Properties predicted by machine learning for materials that may not exist.

[ML-DFT (r2SCAN)] Sr2Fe5Ga2Ge in P4/mbm, #127: LSPR quality factor −ε′/ε″ (λ = 633 nm) = 0.18
[ML-DFT (r2SCAN)] Ca2Pt3Sc in R-3m, #166: LSPR quality factor −ε′/ε″ (λ = 633 nm) = 0.43
[ML-DFT (r2SCAN)] BaY2Zr6N9 in C2/m, #12: LSPR quality factor −ε′/ε″ (λ = 633 nm) = 1.89
[ML-DFT (r2SCAN)] GaMo2Cu3 in Cmmm, #65: LSPR quality factor −ε′/ε″ (λ = 633 nm) = 0.04
[ML-DFT (r2SCAN)] Ca2Ru7Al12 in P-6: LSPR quality factor −ε′/ε″ (λ = 633 nm) = 0.06
[ML-DFT (r2SCAN)] Ag3InHf2 in Pmmn, #59: LSPR quality factor −ε′/ε″ (λ = 633 nm) = 0.11
[ML-DFT (r2SCAN)] Ti6Ni in R-3, #148: LSPR quality factor −ε′/ε″ (λ = 633 nm) = 0.11
[ML-r2SCAN+rVV10] YMnAs2 in I4/mmm, #139: LSPR quality factor −ε′/ε″ (λ = 633 nm) = 0.00
[ML-DFT (r2SCAN)] Cr6GaS4 in Cmcm: LSPR quality factor −ε′/ε″ (λ = 633 nm) = 0.02
[ML-DFT (r2SCAN)] Ca3CuS in Cmcm, #63: LSPR quality factor −ε′/ε″ (λ = 633 nm) = 0.81
[ML-DFT (r2SCAN)] YZnCu2 in P4/mmm: LSPR quality factor −ε′/ε″ (λ = 633 nm) = 0.72
[ML-DFT (r2SCAN)] Sc3Ga2Co in Cmmm: LSPR quality factor −ε′/ε″ (λ = 633 nm) = 0.00
[ML-DFT (r2SCAN)] ErNi4Ge in P6/mmm, #191: LSPR quality factor −ε′/ε″ (λ = 633 nm) = 0.51
[ML-DFT (r2SCAN)] ordered Ba1.5Sr1.5In0.5Ga0.5Au2 in P4/mmm, #123: LSPR quality factor −ε′/ε″ (λ = 633 nm) = 0.68
[ML-DFT (r2SCAN)] NbAl12 in Im-3: LSPR quality factor −ε′/ε″ (λ = 633 nm) = 0.40
[ML-DFT (r2SCAN)] MgCuAu4Zn2 in R-3m, #166: LSPR quality factor −ε′/ε″ (λ = 633 nm) = 1.80
[ML-DFT (r2SCAN)] BaMgAlGe2 in I-4m2, #119: LSPR quality factor −ε′/ε″ (λ = 633 nm) = 0.03
[ML-DFT (r2SCAN)] SrAu2Si in P63/mmc: LSPR quality factor −ε′/ε″ (λ = 633 nm) = 0.54
[ML-DFT (r2SCAN)] Ca2CuMn3Al4 in P-4m2, #115: LSPR quality factor −ε′/ε″ (λ = 633 nm) = 0.40
[ML-DFT (r2SCAN)] LaPdGa5 in P4/mmm, #123: LSPR quality factor −ε′/ε″ (λ = 633 nm) = 0.34
[ML-DFT (r2SCAN)] BaAu4Al in Cmmm, #65: LSPR quality factor −ε′/ε″ (λ = 633 nm) = 0.94
[ML-DFT (r2SCAN)] PbAgZn in P-6m2: LSPR quality factor −ε′/ε″ (λ = 633 nm) = 0.80
[ML-DFT (r2SCAN)] YPt4P2 in R-3m, #166: LSPR quality factor −ε′/ε″ (λ = 633 nm) = 0.29
[ML-DFT (r2SCAN)] Ba4ScPd in P4/mmm, #123: LSPR quality factor −ε′/ε″ (λ = 633 nm) = 0.42